Estimates from a network trained on simulations for real and hypothetical materials (not calculations):

1. trigonal Si3N4(10-10) on cubic Cs2SnCl6(110): ML-r²SCAN+rVV10 (remark: this method failed a lab check) work of separation W_sep 0.7 J m-2
2. rhombohedral NdAlO3(10-11) on loellingite FeAs2(101): ML-r²SCAN+rVV10 (remark: this method failed a lab check) work of separation W_sep 1.1 J m-2
3. tetragonal BiOBr(001) on tetragonal Co2B(211): ML-r²SCAN+rVV10 (remark: this method failed a lab check) work of separation W_sep 0.6 J m-2
4. tetragonal Hf2Ge(211) on body-centered cubic Ta(110): ML-r²SCAN+rVV10 (remark: this method failed a lab check) work of separation W_sep 4.3 J m-2
5. cubic Xe(110) on tetragonal GeO2(101): ML-r²SCAN+rVV10 (remark: this method failed a lab check) work of separation W_sep 0.2 J m-2
6. monoclinic Pt5Se4(001) on tetragonal Ta2Se(001): ML-r²SCAN+rVV10 (remark: this method failed a lab check) work of separation W_sep 0.6 J m-2
7. t-ZrO2(100) on rhombohedral Bi2Se3(0001): ML-r²SCAN+rVV10 (remark: this method failed a lab check) work of separation W_sep 0.4 J m-2
8. Pm-3m PdCu3(100) on Fdd2 Nd2O3(010): ML-r²SCAN+rVV10 (remark: this method failed a lab check) work of separation W_sep 1.3 J m-2
9. SiC(110) [F-43m] on trigonal HfS2(0001): ML-r²SCAN+rVV10 (remark: this method failed a lab check) work of separation W_sep 0.3 J m-2
10. face-centered cubic Al(110) on trigonal Sb2Te(0001): ML-r²SCAN+rVV10 (remark: this method failed a lab check) work of separation W_sep 0.7 J m-2
11. rosiaite-type PbSb2O6(10-12) on orthorhombic Rh2O3(100): ML-r²SCAN+rVV10 (remark: this method failed a lab check) work of separation W_sep 1.6 J m-2
12. cubic PbS(100) on hexagonal Co(10-10): ML-r²SCAN+rVV10 (remark: this method failed a lab check) work of separation W_sep 1.8 J m-2
13. rhombohedral Bi2Se3(0001) on orthorhombic AlGaN2(100) [wurtzite (11-20)]: ML-r²SCAN+rVV10 (remark: this method failed a lab check) work of separation W_sep 0.4 J m-2
14. TiO2(112) [I41/amd] on rutile-type RuO2(100): ML-r²SCAN+rVV10 (remark: this method failed a lab check) work of separation W_sep 1.9 J m-2
15. tetragonal Ta5Si3(211) on tetragonal CaO2(001): ML-r²SCAN+rVV10 (remark: this method failed a lab check) work of separation W_sep 6.8 J m-2
16. face-centered cubic Al(110) on tetragonal ScPO4(100): ML-r²SCAN+rVV10 (remark: this method failed a lab check) work of separation W_sep 0.7 J m-2
17. Pmmn Ag3Sn(100) on I41/a HfGeO4(103): ML-r²SCAN+rVV10 (remark: this method failed a lab check) work of separation W_sep 1.4 J m-2
18. Pnma Ni2Si(001) on Fm-3m ZrO2(111): ML-r²SCAN+rVV10 (remark: this method failed a lab check) work of separation W_sep 1.4 J m-2
19. Pm-3m MgAg(111) on Pm-3m FeNi3(111): ML-r²SCAN+rVV10 (remark: this method failed a lab check) work of separation W_sep 2.7 J m-2
20. cubic ScPd3(100) on tetragonal AgGaS2(101), coincidence cell 2: ML-r²SCAN+rVV10 (remark: this method failed a lab check) work of separation W_sep 2.0 J m-2
21. hexagonal Nd(0001) on cubic BaSnO3(100), coincidence cell 3: ML-r²SCAN+rVV10 (remark: this method failed a lab check) work of separation W_sep 3.7 J m-2
22. P-31m CaSb2O6(10-12) on Fd-3m Ge(100): ML-r²SCAN+rVV10 (remark: this method failed a lab check) work of separation W_sep 1.4 J m-2
23. hexagonal Y5Ge3(0001) on face-centered cubic Au(100): ML-r²SCAN+rVV10 (remark: this method failed a lab check) work of separation W_sep 3.3 J m-2
24. Pnma PtSi(101) on Fm-3m Ag(111): ML-r²SCAN+rVV10 (remark: this method failed a lab check) work of separation W_sep 2.3 J m-2